Surrogate-model predictions

When P3̄m1 Ta₂C(011̄1)/Fm3̄m GeTe(100) is calculated with surrogate r²SCAN+rVV10 (remark: this method failed a lab check: work of separation), the work of interfacial separation is 2.15 J m-2.
When Fd3̄m Ge(100)/I4̄2m Cu₂ZnGeSe₄(001) is calculated with surrogate r²SCAN+rVV10, the work of interfacial separation is 0.82 J m-2.
We ran surrogate r²SCAN+rVV10 on Cmcm Nb₂B₃(010)/Fd3̄m Si(111) (remark: this method failed a lab check: work of separation) and found that its work of interfacial separation is 3.6 J m-2.
We ran surrogate r²SCAN+rVV10 on Cmcm ScGe(001)/P6₃/mmc Zr₂InN(0001) and found that its work of interfacial separation is 2.82 J m-2.